Approximate values from a learned model for materials that may not exist (not calculations):

triclinic intermetallic Fe6CuSn14Pd (space group P-1) | ML-r2SCAN meta-GGA | imaginary part of the interband dielectric function at 1 eV 44.4